triclinic NiN4O2F2 (space group P-1, No. 2); ML-HSE06 hybrid DFT; predicted SOC-corrected band gap: 3.91 eV
tetragonal Er2O2(SeO4) (space group I4_1/acd, No. 142); ML-r2SCAN meta-GGA; ab-plane hole mass: 1.78 m_0